Machine-learning estimates for possibly hypothetical materials

Calculations on the (10-10) surface of Ir7Si4B3 in P63/m with ML-r2SCAN meta-GGA yield a DFT-r2SCAN NH$_3$ adsorption energy of -1.3 eV.
With ML-r2SCAN meta-GGA, we obtain for HfMn$_3$In$_2$Ga$_{13}$Pt$_3$ in I4/mmm, #139 a predicted bandgap energy of 0.0 eV.
With ML-HSE06 hybrid DFT, we obtain for gallium tantalate (GaTaO$_4$) in C222$_1$, #20 a high-frequency dielectric constant ε$_∞$ of 3.6.
With ML-r2SCAN+rVV10 with HSE06 band edges, we obtain for a tetragonal WSi$_2$(110)/orthorhombic SrCaGe(100) Schottky contact (remark: this method failed a lab check) an electron injection barrier of 0.5 eV.
With ML-r2SCAN+rVV10, we obtain for a-Si$_{0.62}$Y$_{0.19}$P$_{0.15}$La$_{0.04}$O$_{1.96}$ (remark: a learned potential made the glass) a tensile modulus of 67 GPa.
With ML-HSE06 hybrid DFT, we obtain for the H$_{\mathrm{i}}$ defect in α-cuprous aluminum tetrachloride (remark: further charges may be stable) a (+1/0) defect level above the top of the valence band of 1.3 eV.
Calculations on the ML MoS$_2$–In$_{0.7}$Ti$_{0.3}$O$_{1.2}$N$_{0.3}$ interface with ML-r2SCAN with hybrid band edges (remark: a learned potential made the glass; this method failed a lab check) yield a conduction-edge offset (insulator minus the semiconductor) of 0.0 eV.
Calculations on Mg2WSi in P21/m with ML-HSE06 hybrid DFT yield a predicted bandgap energy of 0.0 eV.
Calculations on the (121) surface of Mg5Pd4Si6 in Immm with ML-r2SCAN meta-GGA yield a work function φ of 4.2 eV.
Calculations on cubic SrF$_2$(110)/tetragonal NaMgAs(001) with ML-r2SCAN+rVV10 with HSE06 band edges yield a valence band step from the substrate to the film of -5.8 eV.
With ML-r2SCAN meta-GGA, we obtain for Ba2Sr13Ca2Mg11 in R3m a bulk modulus B of 18 GPa.
Calculations on ZnGeAsP in I2$_1$2$_1$2$_1$, #24 with ML-HSEsol (remark: without LO-TO splitting) yield a highest Γ-point phonon frequency of 375 cm-1.